According to ML-r2SCAN with HSE06 band edges, Sr5Si3/InAlP2(001) (remark: this method failed a lab check) has a Schottky barrier height for holes of 1.24 eV.
According to ML-r2SCAN+rVV10, monoclinic Np4CeAs2Se (#10) has a CIELAB lightness L* of 67.8.
At the ML-DFT (r2SCAN) level, tetragonal Pt6CuSn (#123) shows a CIELAB lightness L* of 84.3.
According to ML-DFT (r2SCAN), orthorhombic YPO (#44) has a Young's modulus of elasticity of 122 GPa.
According to ML-DFT (r2SCAN), monoclinic La2MnIr6PdPt2 (#10) has a degree of spin polarization of the current of 4 %.
According to ML-r2SCAN+rVV10, monoclinic Fr5AsSe4 (#5) has an A^U of 1.34.
At the ML-DFT (r2SCAN) level, cubic In2SbIrAu3 (#225) shows a D(EF) of 0.394 per eV per atom.
At the ML-r2SCAN+U level, monoclinic Sr2VWO6 (#12) shows a bulk modulus of elasticity of 168 GPa.
According to ML-r2SCAN+rVV10, rhombohedral Tl4CeLa3S8 (#166) has an energy separation to the next conduction band of the same spin of 0.00 eV.
At the ML-DFT (r2SCAN) level, monoclinic Sr2YRuO6 (#14) shows a Young's modulus of elasticity of 186 GPa.
At the ML-r2SCAN shifted to the HSE06 gap level, BaCaMnS3 (Cmcm) shows a long-wavelength birefringence of 0.045.
According to ML-DFT (r2SCAN), RbSr3SnClO13 (P6322) has an Eg (r2SCAN, no SOC) of 2.73 eV.
At the ML-r2SCAN + spin-orbit coupling level, RbLi6NbO6 (R-3m) shows a spin-splitting coefficient α for conduction electrons of 0.0000 eV Å.
At the ML-DFT (PBEsol) level, tetragonal ErIr4Al4 (#86) (remark: 4f moments left out) shows an energy of the lowest non-ferromagnetic order relative to the ferromagnetic state of 1 meV per magnetic atom.
According to ML-DFT (r2SCAN), trigonal Ca3La3TaSi2O14 (#150) has a vibrational contribution to the free energy at 298 K of 38 meV per atom.
According to ML-DFT (r2SCAN), tetragonal CaMnGe (#129) (evaluated at temperature T = 300 K) has a percent of lattice heat conduction due to interband phonon tunneling of 1.5.